Formula & Space group & Functional & Refractive index at 589 nm (across c) \\
\hline
rhombohedral Bi2MgPbO6 & R3, no. 146 & ML-r2SCAN shifted to the HSE06 gap & 2.48 \\
InPO4 & I41/a & ML-r2SCAN shifted to the HSE06 gap & 1.83 \\